* Co70P20Hf10 metallic glass: ML-DFT-r2SCAN (remark: a learned potential made the glass) material density 9.2 g/cc
* amorphous Si7Se77S16: ML-r2SCAN+rVV10 (remark: a learned potential made the glass) material density 3.7 g/cc